Estimates from a network trained on simulations for known or invented materials:

crystal; method; remark; result
Mg0.125Zn0.875O/Mg0.3125Cd0.0625Zn0.625O heterojunction, strained to GaN (10−10); ML-HSE06 with spin–orbit coupling; this method failed a lab check; valence band offset E_v(Mg0.125Zn0.875O) − E_v(Mg0.3125Cd0.0625Zn0.625O) 0.18 eV
monolayer Bi2Se3 on HfN(100); ML-r²SCAN+rVV10; -; energy per unit area to separate the interface into unrelaxed slabs 2.18 J/m2
amorphous TiO2/Al2O3-doped SiO2 (10.5 mol% TiO2 and 5.3 mol% Al2O3); ML-r²SCAN; a learned potential made the glass; predicted band gap including tail states 3.50 eV
amorphous Y75Zr25 oxide; ML-r²SCAN; a learned potential made the glass; ε(0) 19.9